These calculated values have been blurred a little, so none is exact.

As for a Σ5(210) GB in Co with interstitial F at site 1, the average segregation energy per defect with approximate r²SCAN (Ansatz, relaxing) comes out at about -1.32 eV.
Modelling a HfN(100) contact to ML ZrS3 (remark: the sheet didn't stay whole) with approximate r²SCAN+rVV10, one finds that the work of adhesion W_adh for rigid separation is about 4.44 J/m2.
The approximate r2SCAN functional places the upper limit of the migration energy for three-dimensional diffusion for C_i diffusion in zirconium orthosilicate (ZrSiO4) (I4_1/amd, zircon-type, +4 charge state) at 2.89 eV.
The predicted metastable ε(2+/+) − Ev for O on N's site next to interstitial F in wurtzite GaN (P63mc) (remark: O_N–F_i(+2) can rearrange into a lower defect), using approximate HSE06, is about 0.3 eV.
The approximate HSE06 partition energy in InAs relative to GaSb for H as an interstitial at the interface of InAs on GaSb(001) (1.33×10¹⁴ per cm²) is 0.06 eV.
With approximate r2SCAN, the grain boundary segregation free energy for Si-doped Ni at 750 K is about -0.4 eV.
Turning to silicon contacted by amorphous Ti0.50Si0.50 (sample 14) with Al in place of Si at site 1 of plane 4 (4 neighboring Si atoms), the approximate HSE06 with spin–orbit coupling energy change on segregation from the bulk amounts to -1.08 eV.
With the approximate r2SCAN functional, the interfacial segregation energy relative to bulk In0.5Ga0.5As for Te replacing As or P at the interface of In0.5Ga0.5As grown on InP(001) (0.72×10¹⁴ atoms/cm²) works out to about 0.0 eV.
Approximate r²SCAN+rVV10 with HSE06 band edges valence band offset ΔEv (positive if lower in MgAl2O4) for the PdS2(001) [Pbca]/MgAl2O4(100) [Fd-3m] heterojunction: 2.54 eV.
Approximate r²SCAN+rVV10 with HSE06 band edges conduction band offset ΔEc (positive if lower in GaS) for GaSe on GaS: about -0.1 eV.
Here the association energy (Fermi energy at the conduction band edge, energy cost of separating the pair) for a complex of Ca substituting for Ga and Mg substituting for Ga in alpha-gallium(III) nitride is given by approximate HSE06 as -0.43 eV.
The short answer is that the approximate r²SCAN+rVV10 interfacial work of separation for LaCd(110) [Pm-3m] grown on RhTe(10-10) [P6_3/mmc] is about 2.1 J/m2.
If approximate r2SCAN is used for Ti migration by the interstitial mechanism in CdTe (F-43m, zinc-blende, charge +1, unpaired electrons: 3) (remark: The search reached its limit of time before it had tried every likely hop, so a lower path is likelier than usual), the resulting Em (3D) is 0.91 eV.
We consider a complex of La substituting for Zr and Ti substituting for Zr in baddeleyite (zirconium oxide), for which the approximate r2SCAN ε(0/-) − Ev is about 0.57 eV.
If you need the conduction band offset ΔEc (positive if lower in Ge) for the Sr3P4(110) [Fdd2]/Ge(100) [Fd-3m] heterojunction, approximate r²SCAN+rVV10 with HSE06 band edges gives about -0.8 eV.
The value we adopt for the approximate HSE06 with spin–orbit coupling valence band offset ΔEv (positive if lower in In0.4375Ga0.5625P) of In0.25Al0.75As0.125P0.875/In0.4375Ga0.5625P on GaAs(001) is about -0.29 eV.
What does approximate HSE06 give for the energy of segregation from the germanium interior to the interface of substitutional S on the Ge site at the GaAs/Ge(001) interface (1.55×10¹⁴ atoms/cm²)? about -0.74 eV.
The approximate HSE06 functional places the Em (3D) for Pt_i diffusion in boron nitride (BN) (F-43m, zinc-blende, neutral) at 4.04 eV.
